{"formula": "amorphous Si71Hf24Al5 oxide", "xc": "ML-r2SCAN+rVV10", "remark": "a learned potential made the glass", "formation energy [eV atom⁻¹]": -3.12}
{"formula": "AgAuGe", "sg": "I-4m2", "xc": "ML-DFT-r2SCAN", "predicted band gap [eV]": 0.00}
{"formula": "Sr2Ni4InAs3", "sg": "P-4m2", "xc": "ML-DFT-r2SCAN", "enthalpy of formation [eV atom⁻¹]": -0.61}
{"formula": "wurtz-stannite Ag2CdSiS4", "case": "migration of the Ag interstitial, ion charge: 1, path: the easiest", "xc": "ML-r2SCAN on a learned potential's paths", "diffusion barrier [eV]": 0.17}